Estimates from a network trained on simulations for materials that may not exist (not simulated directly).

With ML-r2SCAN+rVV10, we obtain for BSF (P3c1, no. 158) an E_form of -1.6 eV per atom.
With ML-r2SCAN+rVV10 with HSE06 band edges, we obtain for a manganese vacancy (V_Mn) in CsLiMnTe₂ (I-4m2, no. 119) (in the growth that favours it most) (remark: further charges may be stable) an E_form (EF at midgap) of 0.5 eV.